formula, space group, method, intraband plasma frequency [eV]
Mg-Sc-Ni-Rh compound MgScNi12Rh, Cm, ML-r²SCAN, 3.6